Calculated results with some random noise added

We ran approximate r2SCAN on interstitial tungsten (W_i) diffusion in zincblende gallium(III) antimonide (net charge 0) (remark: At the highest saddle the closed shell isn't the lowest electronic state; If the spin changes on the way, to 2 unpaired electrons, the barrier in r2SCAN in the smaller cell could be as low as 1.24 eV; In r2SCAN, in the smaller cell, this record's own spin lies at only 1.50 eV at the highest saddle of the path with 2 unpaired electrons; If the spin changes on the way, to 4 unpaired electrons, the barrier in HSE06 could be as low as 1.10 eV) and found that its migration barrier (in all three dimensions) is 1.23 eV.
We ran approximate r2SCAN on interstitial hafnium (Hf_i) diffusion in θ-aluminum(III) oxide (net charge +4) (remark: The lowest form distorts the whole of the smaller supercell, so paths through it had only the larger one's lighter search; In r2SCAN a form with the displaced host atom further from the guest, or the host further rearranged, lies up to 0.3 eV below the lowest compact form) and found that its migration barrier (along [0 1 0]) is 2.15 eV.
When a chlorine-on-oxygen substitution complexed with a tin-on-zinc substitution in B4 zinc monoxide is calculated with approximate HSE06, the binding energy (positive if they attract) (Cl_O(+1) + Sn_Zn(+1) + e⁻ → Cl_O–Sn_Zn(+1)) is -0.49 eV.
When interstitial chromium (Cr_i) diffusion in ordered zincblende Si0.5Ge0.5 (singly positive, unpaired electrons: 5) is calculated with approximate HSE06, the migration barrier (in all three dimensions) is 0.97 eV.
We ran approximate HSE06 on Mg on Hf's site next to Sc on Hf's site in monoclinic HfO2 in P21/c and found that its binding energy (positive if they attract) (between neutral defects) is 0.5 eV.
When a vacancy of N next to interstitial H in BN in F-43m is calculated with approximate HSE06 (remark: v_N–H_i can rearrange into a lower defect; v_N can rearrange into a lower defect), the binding energy (positive if they attract) (between neutral defects) is 5.21 eV.
When W on Hf's site next to interstitial H in HfZrO4 in Pc (an ordered alloy) is calculated with approximate HSE06, the transition level above valence band (-1/-2) is 5.12 eV.
We ran approximate HSE06 on interstitial tantalum (Ta_i) diffusion in diamond-cubic elemental silicon (singly positive, unpaired electrons: 2) and found that its migration barrier (in all three dimensions) is 2.49 eV.
We ran approximate r2SCAN on Sn migration by the interstitial mechanism in La2O3 in P-3m1 (hexagonal, charge +4) and found that its migration barrier (within the (0 0 1) plane) is 1.31 eV.
When Sc on Al's site next to Y on Al's site in wurtzite AlN in P63mc is calculated with approximate HSE06, the binding energy (positive if they attract) (Sc_Al(0) + Y_Al(+1) → Sc_Al–Y_Al(+1)) is -0.56 eV.
We ran approximate HSE06 on a gallium-on-tin substitution complexed with a sodium-on-tin substitution in α-tin(II) oxide in #129 and found that its binding energy (positive if they attract) (Ga_Sn(-1) + Na_Sn(-1) → Ga_Sn–Na_Sn(-2)) is -0.08 eV.
We ran approximate HSE06 on a hydrogen interstitial complexed with a hydrogen interstitial in zirconium(IV) silicate in #141 and found that its binding energy (positive if they attract) (H_i(-1) + H_i(-1) → H_i–H_i(-2)) is -0.43 eV.
When diffusion of the Cu_Zn-V_Zn complex in zincblende zinc monoselenide (doubly negative, unpaired electrons: 1) is calculated with approximate HSE06, the migration barrier (in all three dimensions) is 1.55 eV.
We ran approximate HSE06 on Nb on W's site next to a vacancy of W in 2H-WSe2 in P63/mmc and found that its binding energy (positive if they attract) (Fermi level at the conduction band's bottom) is -0.36 eV.
We ran approximate HSE06 on a niobium-on-titanium substitution complexed with an oxygen-site vacancy in rutile (titanium(IV) oxide) (remark: sensitive to the host's soft mode; Nb_Ti–v_O(+3) may not be converged) and found that its binding energy (positive if they attract) (Nb_Ti(+1) + v_O(+2) → Nb_Ti–v_O(+3)) is 0.08 eV.
We ran approximate HSE06 on a selenium-on-arsenic substitution complexed with a tellurium-on-arsenic substitution in cubic gallium monoarsenide and found that its binding energy (positive if they attract) (Fermi level at the valence band's top) is -0.21 eV.